# Approximate values from a learned model for materials that may not exist (not calculations)

When BiSScSe₂ (No. 148) is calculated with ML-HSE06 hybrid DFT, the estimated band gap is 1.76 eV. When Na4Fe3Ti5O16 (Cm) is calculated with ML-HSE06, on the structure from r2SCAN+U, the electronic permittivity is 4.52.